These calculated values have been blurred a little, so none is exact

At the approximate hybrid DFT (HSE06) level, the Y(Ca)-Y(Ca) associate in CaF2 in Fm-3m (remark: the host may rearrange around Y_Ca–Y_Ca(0)) shows a transition level (2+/0) below Ec of 1.54 eV.
At the approximate hybrid DFT (HSE06) level, N on O's site next to interstitial H in hexagonal La2O3 in P-3m1 (remark: the host may rearrange around N_O–H_i(+6); N_O–H_i(+6) may not be converged; N_O–H_i(+5) may not be converged) shows a transition level (6+/5+) below Ec of 4.66 eV.
According to approximate hybrid DFT (HSE06), the Nb(Zr)-N(O) associate in monoclinic O2Zr has a transition level (3+/0) below Ec of 3.9 eV.
According to approximate hybrid DFT (HSE06), the Y(Hf)-S(O) associate in baddeleyite-type HfO2 (remark: a level of S_O–Y_Hf may be missing) has a transition level (3+/1+) below Ec of 3.48 eV.